ML estimates for possibly hypothetical materials

P$_{8}$O$_{17}$ (space group P1, triclinic) by ML-PBE0 -> static k value 6.13
interface between Al$_{3}$Au and Al$_{2}$O$_{3}$ by ML-DFT-r2SCAN (remark: a learned potential made the glass) -> unrelaxed W$_{sep}$ 1.76 J/m2
FeGeF6 (space group P-1), at 300 K by ML-r2SCAN+U -> isotopically pure κ$_{ph}$ 4.4 W/mK
ordered NaTa$_{0.25}$Nb$_{0.75}$O$_{3}$ (space group R3, rhombohedral), neutral Na-site vacancy, Na-rich by ML-DFT-r2SCAN -> E$_{f}$ 4.95 eV
Sr3CoAlO6 (space group C2/c) by ML-r2SCAN+U (remark: without LO-TO splitting) -> highest optical phonon frequency at Γ 655 cm^-1
La3TlN2O11 (space group Pbcn), (110) surface, from the bulk band edges by ML-DFT-HSE06 -> ionization potential 7.48 eV
KNaPtTe$_{2}$ (space group Cmc2$_{1}$, orthorhombic) by ML-DFT-r2SCAN (remark: without LO-TO splitting) -> highest optical phonon frequency at Γ 199 cm^-1
Al (space group Fm-3m), dilute Mg solute by ML-DFT-r2SCAN -> E$_{sol}$ relative to the pure solute element 0.29 eV
melt-quenched amorphous tantalum aluminum zirconium oxide (Al/(Ta+Al+Zr) = 0.29, Zr/(Ta+Al+Zr) = 0.07) by ML-r2SCAN+rVV10 (remark: a learned potential made the glass) -> formation energy -3.11 eV/atom
Ge$_{14}$H$_{12}$FeN$_{2}$O$_{8}$Te$_{2}$ (space group P$\bar{1}$, triclinic) by ML-r2SCAN+rVV10 -> hole mass 9.8 m0
melt-quenched amorphous tellurium strontium silicon potassium oxide (Sr/(Te+Sr+Si+K) = 0.22, Si/(Te+Sr+Si+K) = 0.2, K/(Te+Sr+Si+K) = 0.2) by ML-r2SCAN with HSE06's shift (remark: a learned potential made the glass; this method failed a lab check) -> predicted E$_{Tauc}$ 3.94 eV
Ta$_{2}$C(01$\bar{1}$1)/GaThS$_{2}$(100) (Pnma) by ML-r2SCAN+rVV10 (remark: this method failed a lab check) -> interfacial work of separation 1.84 J/m2
Y$_{4}$RhO$_{3}$ (space group P4/mmm, tetragonal) by ML-DFT-r2SCAN -> predicted band gap E$_{g}$ 0.00 eV
Ta$_{3}$Te$_{4}$ (space group R$\bar{3}$m, rhombohedral) by ML-DFT-r2SCAN -> room-temperature resistivity 140 uOhm cm
Zr$_{3}$NiPt$_{2}$ (space group P1, triclinic) by ML-DFT-HSE06 -> predicted band gap E$_{g}$ 0.00 eV
ZrPd$_{3}$–AlGaN$_{2}$(0001) interface by ML-r2SCAN with HSE06 band edges (remark: this method failed a lab check) -> n-SBH 1.96 eV